Calculated results with some random noise added

Formula, Space group, Case, Functional, Remark, Result
rhombohedral LaAlO3, -, Ca occupying one La site in the first coordination shell of a vacancy on the Al sublattice, approximate HSE06, the host may rearrange around Ca_La–v_Al(0); the host may rearrange around v_Al(+1), reaction energy gain for Ca_La(-1) + v_Al(+1) → Ca_La–v_Al(0) 1.2 eV
wurtzite GaN, -, Be replacing a Ga atom paired with Zn on the Ga site, approximate HSE06, -, association energy for Be_Ga(-1) + Zn_Ga(-1) → Be_Ga–Zn_Ga(-2) -0.38 eV
hafnon (HfSiO4), -, Al atom occupying a Si site next to an Al atom occupying a Si site, approximate HSE06, -, binding energy of the pair in charge state -2 -0.53 eV
Si-I, -, 1NN complex of substitutional Pt on the Si site with the Se-on-Si substitution, approximate HSE06, -, complex binding energy with E_F at mid-gap 1.13 eV
α-Al2O3, -, F_O-V_Al pair, approximate HSE06, v_Al can rearrange into a lower defect, binding energy at E_F = mid-gap 1.82 eV
monoclinic HfO2, -, W substituting for Hf in the first coordination shell of an extra O atom between lattice sites, approximate HSE06, -, charge-conserving binding energy for W_Hf(+1) + O_i(-2) → W_Hf–O_i(-1) 0.55 eV
argutite (GeO2), -, H_i interstitial beside the oxygen vacancy, approximate HSE06, -, charge-conserving binding energy for v_O(+2) + H_i(+1) → v_O–H_i(+3) -0.46 eV
quartz (SiO2), P3221, complex of a S_O substitution and Sn replacing a Si atom, approximate HSE06, -, binding energy of the neutral pair 0.96 eV
4H-SiC, -, Be on Si's site next to interstitial F, approximate HSE06, Be_Si–F_i can rearrange into a lower defect, binding energy (positive if they attract) (Be_Si(-1) + F_i(+1) → Be_Si–F_i(0)) 2.51 eV
BN, F-43m, Be in place of one B atom next to Be in place of one B atom, approximate HSE06, -, binding energy (positive if they attract) (Fermi level at mid-gap) -0.95 eV
wurtzite BeO, -, nearest-neighbour pair of the F-on-O substitution and an empty Be lattice site, approximate HSE06, some electrons of F_O(-3) may be the host's own, binding energy (positive if they attract) (Fermi level at the conduction band's bottom) -1.32 eV
β-Ga2O3, -, first-neighbour pair formed by one Be atom in place of a host Ga atom and C on the O sublattice, approximate HSE06, the host may rearrange around C_O(+2), charge-conserving binding energy for Be_Ga(-1) + C_O(+2) → Be_Ga–C_O(+1) 0.97 eV
diamond-cubic Ge, Fd-3m, nearest-neighbour configuration of substitutional S on the Ge site and a single Sn atom replacing Ge, approximate HSE06, -, "binding energy, neutral complex from neutral partners 0.6 eV"
rutile SnO2, -, first-neighbour pair formed by interstitial H and the Sb-on-Sn substitution, approximate HSE06, -, fixed-charge binding energy (q = +2) -0.66 eV
sinoite (Si2N2O), -, Al occupying one Si site with the O vacancy as its nearest neighbour, approximate HSE06, -, binding energy (positive if they attract) (between neutral defects) 2 eV